Estimated by a model fitted to DFT

Task: estimate the ML-estimated r2SCAN+rVV10 result for a hexagonal TiB2(10-12)/cubic ScAuSn(110) junction (remark: this method failed a lab check: work of separation).
Answer: work of separation W_sep 3.2 J/m^2

Task: estimate the ML-estimated r2SCAN+rVV10 result for P6/mmm TaB2(0001) on I4/mcm W5Si3(101).
Answer: work of separation W_sep 5.07 J/m^2